BaSc₂Te₄ [Pnma], Zr atom occupying a Sc lattice site by ML-r2SCAN+rVV10 with HSE06 band edges (remark: further charges may be stable) => donor ionization energy (0/+) 0.20 eV
Sr₃AlZn₆As₄P [P1] by ML-r2SCAN + spin-orbit coupling => SOC-induced valence-band spin splitting 0.96 meV
ThTiRh2Bi2 [Pm] by ML-r²SCAN => estimated spin-orbit-corrected direct band-gap energy 0.80 eV
interface between Fe(110) and Y-terminated YB₂(0001) by ML-r2SCAN+rVV10 (remark: this method failed a lab check) => equilibrium wetting angle θeq 77 °
PtTiSi4 [F-43m] by ML-r²SCAN => first (lowest) plasmon energy 19.4 eV
MnSnS4 [P2/m], at 300 K by ML-r2SCAN+rVV10 => lattice component of thermal diffusivity 8.9 mm²/s
MnGaC [P4/nmm] by ML-r²SCAN => vibrational contribution to the free energy at 298 K 27 meV/atom
Sr₂Mn₂AlZnCu₄ [P6₃mc] by ML-r²SCAN => solar energy absorption of an opaque layer 36.8 %
MgRh2S4 [P4/nnc] by ML-r²SCAN => effective electron mass in the c direction 0.53 m₀
Sc3BiN [Cmmm] by ML-r²SCAN => reflectance (λ = 550 nm) 35.2 %
Ba₆Be₃Ge₃P₂O₁₈ [P2₁] by ML-r2SCAN, of the electrons alone, at long wavelengths => refractive index anisotropy (Δn) 0.023
Na3La4AgSe8 [P-3m1] by ML-r2SCAN shifted to the HSE06 gap => estimated offset of the absorption onset above the band gap 0.422 eV
Al4SiSe8 [F-43m] by ML-r²SCAN => volume 22.4 Å^3/atom
CsLaSiSe₄ [P2₁] by ML-r2SCAN+rVV10 => energy of cohesion 4.47 eV per atom
PbGe₁₂N₄H₁₀Br₂ [P-1] by ML-r2SCAN+rVV10 => estimated spin-orbit-corrected direct band-gap energy 1.82 eV
GePt₃Se₆Br₂₂ [Pmna] by ML-r2SCAN+rVV10 shifted to the HSE06 gap => estimated offset of the absorption onset above the band gap 0.178 eV
CaCd₇Fe₄O₁₂ [Pm] by ML-r2SCAN shifted to the HSE06 gap => photovoltaic efficiency limit of a 0.5 μm film from direct optical transitions 15.5 %
zinc-blende ZnTe, (100) facet by ML-r²SCAN => estimated Eg,surf 1.74 eV
CsAgSrI₄ [P2₁/m] by ML-r2SCAN+rVV10 shifted to the HSE06 gap => photovoltaic efficiency limit of a 0.5 μm film from direct optical transitions 0.2 %
interface of InAs₀.₀₆₂₅P₀.₉₃₇₅ with AlAs₀.₅₆₂₅Sb₀.₄₃₇₅, strained to InP (001) by ML-HSE06 + spin-orbit coupling => estimated bandgap of InAs₀.₀₆₂₅P₀.₉₃₇₅ 1.30 eV
Ca₂MnUO₆ [Fm-3m] by ML-HSE06 => estimated band gap in the presence of spin-orbit coupling 1.83 eV
La₃Er₂AlIn₄ [P3m1] by ML-r²SCAN => second-order elastic constant C44 30.8 GPa
Cs3CoH6 [P21/c] by ML-r²SCAN => zero-point energy (ZPE) 115 meV/atom
Ca₄Ga₄GeS₁₂ [P-42₁c] by ML-r²SCAN => ab-plane hole mass 3.11 m₀